Predictions of a model fitted to DFT (not calculations).

Task: estimate the ML-DFT-HSE06 result for LaLuGe$_{5}$Te$_{6}$ (space group P4/mmm).
Answer: estimated band gap 0.13 eV

Q: What does ML-DFT-r2SCAN give for the Ti-Re-Ga compound Ti$_{3}$Re$_{2}$Ga (space group P4/mmm)?
A: The ρ(300 K) is 18.0 μΩ-cm.

Task: estimate the ML-DFT-HSE06 result for monoclinic TiMoO₄F₂ (space group Pm).
Answer: estimated band gap 3.60 eV

Q: What does ML-DFT-HSE06 give for the scandium molybdenum oxide Sc$_{3}$MoO$_{7}$ (space group C222$_{1}$)?
A: The estimated band gap is 1.49 eV.

Task: estimate the ML-DFT-r2SCAN result for Hf8CrIn3Ru4 (space group Cm) (remark: without LO-TO splitting).
Answer: highest-frequency Γ mode without LO–TO splitting 239 cm^-1

Q: What does an ML model of a dielectric-dependent hybrid + SOC give for the β-Ga$_{1.25}$Al$_{0.75}$O$_{3}$/β-Ga$_{1.75}$In$_{0.25}$O$_{3}$ interface on a (010) β-Al$_{0.5}$Ga$_{1.5}$O$_{3}$ substrate (remark: this method failed a lab check)?
A: The CBM of β-In$_{0.25}$Ga$_{1.75}$O$_{3}$ relative to β-Al$_{0.75}$Ga$_{1.25}$O$_{3}$ is -1.07 eV.

Q: What does ML-r2SCAN+U+rVV10 give for Zn5FeO12 (space group C2/m)?
A: The average electron effective mass is 3.5 mₑ.

Task: estimate the ML-r2SCAN+rVV10 with HSE06 band edges result for Ga-site Mg in indium gallium fluoride In$_{2}$GaF$_{5}$ (space group C2/c) (remark: further charges may be stable).
Answer: E(0/−) - E$_{VBM}$ 0.99 eV